Machine-learning estimates, not calculations

Task: estimate the ML-predicted r2SCAN result for W_int with charge +4 in monoclinic HfO2.
Answer: kinetic barrier to long-range diffusion 2.56 eV

Task: estimate the estimated r2SCAN result for migration of interstitial Ga in GeO2 (space group P42/mnm) (rutile, charge +3).
Answer: hopping barrier for long-range diffusion 0.29 eV

Q: What does ML-predicted r2SCAN give for diffusing Nb interstitials [0] in WSe2 (space group P63/mmc) (bulk 2H)?
A: The migration barrier is 1.54 eV.

Q: What does surrogate r2SCAN give for O migration by the vacancy mechanism in GaP (space group F-43m) (zinc-blende, on P's site, paired with a vacancy of P, charge -2)?
A: The energy barrier for diffusion (excluding formation) is 2.81 eV.